Output of a DFT surrogate (not calculations).

## Ba4AsNBr2 (P2/m, no. 10)
ML-r2SCAN+rVV10 results
hole mass: 2.16 m_e

## Sr2MgAsP (Cmc21, no. 36)
ML-r²SCAN results
mean electron mass: 0.39 m_e

## Y25.7Al4.6Zr4.6Ge3.5O61.6 glass
ML-r2SCAN+rVV10 results
remark: a learned potential made the glass
formation energy: -3.57 eV/atom

## ordered Ba0.5Sr0.5CeO3 (P21/m, no. 11)
ML-r²SCAN results
mean lattice thermal conductivity with one isotope of each element at 300 K by the Boltzmann equation in r2SCAN: 1.55 W/(m K)

## WNi4 on Ge(001)
ML-r2SCAN with HSE06 band edges results
remark: this method failed a lab check
electron barrier: 0.60 eV

## interface of MgS0.9375Se0.0625 with AlAs0.8125Sb0.1875 (substrate: InP(001))
ML-HSE06 + SOC results
remark: this method failed a lab check
hole barrier from the first layer into the second: -2.13 eV

## Re in Ti at 700 K
ML-r²SCAN results
free energy of segregation to grain boundaries: -0.44 eV

## MgCo2V2O8 (C2/m, no. 12)
ML-r2SCAN+U results
energy of formation: -2.19 eV/atom

## monolayer PtS2 on Y(0001)
ML-r2SCAN+rVV10 with HSE06 band edges results
remark: this method failed a lab check
electron barrier: 1.57 eV

## Ta2Nb7SbTe7 (P-31m, no. 162)
ML-r²SCAN results
plasma frequency: 1.76 eV

## MgInSiN3 (10-1) surface (P21, no. 4)
ML-r²SCAN results
surface energy: 1.76 J/m2

## Sn (100) (I41/amd)/ZnGa2O4 (110) (Fd-3m) stack
ML-r2SCAN+rVV10 results
remark: this method failed a lab check
work of separation: 0.95 J/m²

## (NO2)8(AsClF5)(AsF6)7 (Amm2, no. 38)
ML-DD-r2SCANH results
predicted band gap: 7.55 eV

## Sm5InTe4 (I4/m)
ML-r2SCAN, from the Fermi surface results
mean plasma frequency: 3.45 eV

## interface of Al0.5Ga0.5As0.625Sb0.375 with In0.25Al0.75As0.75P0.25 (substrate: GaAs0.9375Sb0.0625(001))
ML-HSE06 + SOC results
remark: this method failed a lab check
electron barrier from the first layer into the second: -0.20 eV

## Ca4Lu2Fe3Ga9 (C2)
ML-r²SCAN results
predicted band gap: 0.00 eV

## Bi4Sb2S9 (P21/m, no. 11), V_S center, in the growth that favours it most
ML-r2SCAN+rVV10 with HSE06 band edges results
remark: further charges may be stable
formation energy with Fermi level in mid gap: 0.30 eV

## CaOs2Al10 (Cmcm)
ML-r²SCAN results
energy of formation: -0.45 eV/atom

## amorphous Zr62Al38 oxide
ML-r2SCAN with HSE06's shift results
remark: a learned potential made the glass; this method failed a lab check
predicted Tauc gap: 5.28 eV

## SnTi2AlN (Cmcm), (130) surface
an ML model of the study of adsorption in HSE06+D4 (starting from r2SCAN's structures) results
adsorption energy of H by HSE06+D4: -0.85 eV

## Ru4Si3 (001) (Pnma) on V2O5 (001) (P21/m)
ML-r2SCAN+rVV10 with HSE06 band edges results
remark: this method failed a lab check
electron barrier: 0.27 eV

## AlV3Ga2Pt3 (R3m, no. 160)
ML-r²SCAN results
shear modulus: 66 GPa

## Y2FeSi2 (C2/m, no. 12), Fe_Si + Si_Fe antisite pair, charge: 0
ML-r²SCAN results
energy to exchange two nearby atoms: 2.01 eV

## NbNi3 on CdTe(001)
ML-r2SCAN with HSE06 band edges results
remark: this method failed a lab check
electron barrier: 0.52 eV